formula  symmetry  functional  ρ0 × λ [×10⁻¹⁶ Ω m²]
Ba6BiTe2Br3  C2/m  ML-r2SCAN+rVV10  34.0
Ca3Ru3GeP2  R3m  ML-r2SCAN  20.4
CsIn2  C2/m  ML-r2SCAN+rVV10  53.1
TiFeGa5  P4/mmm  ML-r2SCAN  19.9
SrMgAg2Cu2  P-3m1  ML-r2SCAN  13.3
Y6Si2GeSe3  R-3m  ML-r2SCAN  62.3
Ni5Ga2Sn  I4/mmm  ML-r2SCAN  12.6
Al8Ni12Ru5W5  Pm-3m  ML-r2SCAN  23.4
Cu4PtF4  Ama2  ML-r2SCAN  46.4
Ga3Sr5  C2/c  ML-r2SCAN  50.7
Nb2Fe3Ge  R-3m  ML-r2SCAN  17.4
Hf3Mg  Cmcm  ML-r2SCAN  23.6